# Approximate values from a learned model (not simulated directly)

When the ZrPtC2 (101) surface (C2/m, #12) is calculated with ML-r2SCAN, the γ_surf is 1.25 J/m^2. We ran ML-r2SCAN on the La3V2N6 (103) surface (I4/mmm, #139) and found that its γ_surf is 1.33 J/m^2. When the ZnPd2SnN4 (100) surface (I-42m, #121) is calculated with ML-r²SCAN+rVV10, the γ_surf is 1.17 J/m^2. We ran ML-r2SCAN on the (10-12) surface of Ba3InP3 (P3m1) and found that its γ_surf is 0.55 J/m^2.